Task: estimate the ML-r2SCAN meta-GGA result for a neutral Te-site vacancy in InGeTe in P21/c (under tellurium-rich conditions).
Answer: defect formation energy 2.16 eV

Task: estimate the ML-r2SCAN meta-GGA result for a neutral Si-site vacancy in Y2V2Si3 in R-3m (under silicon-rich conditions).
Answer: defect formation energy 2.94 eV

Task: estimate the ML-r2SCAN meta-GGA result for a neutral Ag-site vacancy in Ba2ScCuAgSn in P3m1 (under silver-rich conditions).
Answer: defect formation energy 0.61 eV

Task: estimate the ML-r2SCAN meta-GGA result for a neutral B-site vacancy in Cr2AlB2 MAB phase (under boron-rich conditions).
Answer: defect formation energy 1.82 eV

Q: What does ML-r2SCAN meta-GGA give for a neutral Co-site vacancy in YCo2 in P4132 (under cobalt-rich conditions)?
A: The defect formation energy is 1.04 eV.

Q: What does ML-r2SCAN meta-GGA give for a neutral Nb-site vacancy in NbKP in Pnma (under niobium-rich conditions)?
A: The defect formation energy is 1.56 eV.

Task: estimate the ML-r2SCAN+rVV10 result for a neutral Zn-site vacancy in Zn4Se3S in P3221 (under zinc-rich conditions).
Answer: defect formation energy 3.21 eV

Task: estimate the ML-r2SCAN meta-GGA result for a neutral Fe-site vacancy in Mn4Fe4Pd4GeSi3 in P-43m (under iron-rich conditions).
Answer: defect formation energy -0.16 eV

Q: What does ML-r2SCAN meta-GGA give for a neutral N-site vacancy in SrZn2N2 in P-3m1 (under nitrogen-rich conditions)?
A: The defect formation energy is 2.00 eV.

Q: What does ML-r2SCAN meta-GGA give for a neutral Se-site vacancy in KTaSe2 in C2 (under selenium-rich conditions)?
A: The defect formation energy is 3.94 eV.

Q: What does ML-r2SCAN meta-GGA give for a neutral Y-site vacancy in Ba3YRhO6 in R-3c (under yttrium-rich conditions)?
A: The defect formation energy is 9.26 eV.

Task: estimate the ML-r2SCAN meta-GGA result for a neutral O-site vacancy in Al2GaCu8Si4O3 in Pm-3m (under oxygen-rich conditions).
Answer: defect formation energy 3.63 eV

Task: estimate the ML-r2SCAN meta-GGA result for a neutral Rh-site vacancy in HfRh6As4 in P-6m2 (under rhodium-rich conditions).
Answer: defect formation energy 0.46 eV

Q: What does ML-r2SCAN meta-GGA give for a neutral Hf-site vacancy in Hf5VC6 in C2/m (under hafnium-rich conditions)?
A: The defect formation energy is 7.51 eV.

Q: What does ML-r2SCAN+rVV10 give for a neutral Se-site vacancy in Cd2ZnSe3 in Cc (under selenium-rich conditions)?
A: The defect formation energy is 2.95 eV.

Q: What does ML-r2SCAN+rVV10 give for a neutral S-site vacancy in Sc2Si2Te3S3 in P1 (under sulfur-rich conditions)?
A: The defect formation energy is 3.33 eV.

Task: estimate the ML-r2SCAN+rVV10 result for a neutral Te-site vacancy in HgTe in Pa-3 (under tellurium-rich conditions).
Answer: defect formation energy 1.17 eV

Q: What does ML-HSE06 hybrid DFT give for a neutral O vacancy in La4Zr3O12 in P1 (O-rich)?
A: The defect formation energy is 6.08 eV.

Q: What does ML-r2SCAN meta-GGA give for a neutral Sr-site vacancy in SrGaAlTe4 in P4/nbm (under strontium-rich conditions)?
A: The defect formation energy is 5.97 eV.

Task: estimate the ML-r2SCAN meta-GGA result for a neutral Zn-site vacancy in RaMg3ZnSi2As6 in C2 (under zinc-rich conditions).
Answer: defect formation energy 2.22 eV

Q: What does ML-r2SCAN meta-GGA give for a neutral In vacancy in In2Hf4N3 in R-3m (In-rich)?
A: The defect formation energy is 1.57 eV.

Q: What does ML-r2SCAN meta-GGA give for a neutral Ba-site vacancy in Ba3SrGd4O4 in P3m1 (under barium-rich conditions)?
A: The defect formation energy is 1.20 eV.

Q: What does ML-r2SCAN meta-GGA give for a neutral P vacancy in AlC2P in P-4m2 (P-rich)?
A: The defect formation energy is 6.15 eV.

Q: What does ML-r2SCAN meta-GGA give for a neutral Cu-site vacancy in CuPSe3 in P42/mnm (under copper-rich conditions)?
A: The defect formation energy is 0.58 eV.